Compound & Space group & Functional & Result \\
\hline
Ag$_{2}$AuZr & P-3m1 & ML-DFT (r2SCAN) & permittivity at 633 nm (ε1) -2.8 \\
Ba$_{3}$SbMo$_{2}$O$_{4}$ & Pm-3m & ML-DFT (r2SCAN) & volume 19.8 Å³ per atom \\
Ag$_{4}$Mg & I4/m & ML-DFT (r2SCAN) & elastic constant (C33) 110 GPa \\
NbN(100) [Fm-3m]/CoSn(20-21) [P6/mmm] stack & - & ML-r2SCAN+rVV10 & contact potential -1.42 eV \\